Estimates for ideal, clean interfaces

orthorhombic Ag3Sn(001)/orthorhombic ZrSi(010) interface by surrogate r²SCAN+rVV10 => work of separation 1.69 J/m^2